Machine-learning estimates, not calculations

Formula  Method  Remark  Interfacial work of separation [J/m2]
Fm-3m Co(100) on P-421m AgYTe2(001)  ML-r²SCAN+rVV10  this method failed a lab check: work of separation  1.5
barium zirconate (100)/Li₂CeP₂(101̄1)  ML-r²SCAN+rVV10  -  0.91
La₂BiO₂(101)/ScPd₃(100)  ML-r²SCAN+rVV10  -  2.03
TbMg(110)/TaMoN(001)  ML-r²SCAN+rVV10  -  2.12
YGe(001)/strontium(0001)  ML-r²SCAN+rVV10  -  1.28
Pm-3m YPt3(110) on Fm-3m Au(110)  ML-r²SCAN+rVV10  -  3.64
Ba₅Sb₄(100)/magnesium tetraboride (101)  ML-r²SCAN+rVV10  -  1.62
palladium monosilicide (101)/Mn₂Au(110)  ML-r²SCAN+rVV10  -  2.47
Pnma SrSnO3(001) on P21/c Pb2O3(100)  ML-r²SCAN+rVV10  -  0.98
sodium sulfide (111)/iron trigallide (111)  ML-r²SCAN+rVV10  -  0.68
chrome carbide (101)/tin(110)  ML-r²SCAN+rVV10  -  2.43
Pm-3m LaZn(100) on P6/mmm BaAg5(11-21)  ML-r²SCAN+rVV10  -  1.94